Estimates from a network trained on simulations for materials that may not exist (not calculations).

compound	space group	case	theory	result
As2IrNiO6	P21/c	(10-2)-oriented surface	ML-r²SCAN	surface energy γ 0.53 J/m^2
Np2Br3ClO3	P-1	-	ML-r2SCAN+rVV10	hole effective mass mp* 7.0 m_0